Machine-learning estimates, not calculations

ML-estimated r2SCAN+rVV10 run on tetragonal TiGa3(001)/trigonal AgScSe2(10-12) junction (remark: this method failed a lab check: work of separation) finished: ideal work of separation (W_sep) = 1.7 J m-2
ML-estimated r2SCAN+rVV10 run on tetragonal Ta4N5(100)/rhombohedral Ti5Al2C3(0001) junction finished: ideal work of separation (W_sep) = 4.3 J m-2
ML-estimated r2SCAN+rVV10 run on P-31m Ta2N(11-2-1) on P42/nmc HfO2(001) (remark: this method failed a lab check: work of separation) finished: ideal work of separation (W_sep) = 2 J m-2
ML-estimated r2SCAN+rVV10 run on tetragonal Zr2Ni(110)/cubic Rh(111) junction finished: ideal work of separation (W_sep) = 5.5 J m-2
ML-estimated r2SCAN+rVV10 run on orthorhombic Ti6Ge5(010)/hexagonal TlInS2(10-10) junction (remark: this method failed a lab check: work of separation) finished: ideal work of separation (W_sep) = 1.2 J m-2
ML-estimated r2SCAN+rVV10 run on tetragonal NbGa3(112)/tetragonal BiOF(001) junction (remark: this method failed a lab check: work of separation) finished: ideal work of separation (W_sep) = 0.9 J m-2
ML-estimated r2SCAN+rVV10 run on cubic InTe(110)/monoclinic TaTe2(20-1) junction finished: ideal work of separation (W_sep) = 0.4 J m-2
ML-estimated r2SCAN+rVV10 run on tetragonal Y2Ge2O7(100)/orthorhombic SrZnO2(101) junction finished: ideal work of separation (W_sep) = 1.3 J m-2
ML-estimated r2SCAN+rVV10 run on Pb(001) on Ni2Si(210) (Co2Si structure) (remark: this method has passed no lab check, and failed one on pairs that react) finished: separation work = 1.7 J m-2
ML-estimated r2SCAN+rVV10 run on Ti(0001) coating on ε-TaN-structured TaN(10−11) (remark: this method has passed no lab check, and failed one on pairs that react) finished: separation work = 4.7 J m-2
ML-estimated r2SCAN+rVV10 run on rhombohedral KPrO2(10-14)/cubic TmN(100) junction finished: ideal work of separation (W_sep) = 0.7 J m-2
ML-estimated r2SCAN+rVV10 run on La(111) coating on LaB6(111) (remark: this method has passed no lab check, and failed one on pairs that react) finished: separation work = 1.9 J m-2